Ba₆Al₉Fe₄Cu₅Ge₁₄ (Cmmm) by ML-r²SCAN → plasma energy 1.81 eV